Learned estimates of DFT results for known or invented materials.

When amorphous Al67Si27Y6 oxide is calculated with an ML model of a learned potential, the density is 2.87 g/cm³.
We ran an ML model of a learned potential on amorphous Ti₀.₆₃Si₀.₃₇O₁.₁₀₆N₀.₅₉₆ and found that its density is 3.75 g/cm³.
When amorphous La₀.₅₅Si₀.₄₅O₀.₉₇₃N₀.₅₀₁ is calculated with an ML model of a learned potential, the density is 5.05 g/cm³.
We ran an ML model of a learned potential on amorphous Ga53Al24Y23 oxynitride with 23% N and found that its density is 4.31 g/cm³.
We ran an ML model of a learned potential on amorphous (SiO₂)₀.₅₁₉(Sc₂O₃)₀.₂₄₄(Al₂O₃)₀.₂₃₇ and found that its density is 2.91 g/cm³.
When amorphous Ge₆As₈Se₆₄S₂₂ is calculated with an ML model of a learned potential, the density is 3.63 g/cm³.
We ran an ML model of a learned potential on amorphous Ta₂₂Ga₉Ge₂₇Te₃₀S₁₂ and found that its density is 5.45 g/cm³.
We ran an ML model of a learned potential on amorphous Ge₂₁Te₃₇Se₄₂ and found that its density is 4.65 g/cm³.